Approximate values from a learned model for possibly hypothetical materials.

Q: What does ML-r2SCAN+U give for monoclinic CaLa2MnO6 in P21/c, #14?
A: The hole mass is 4.3 m_e.